# ML estimates for possibly hypothetical materials

ML-HSE06 run on Sr12Mg2Se5S9 (P3m1), (01-14) surface, from the bulk band edges finished: ionization energy = 5.00 eV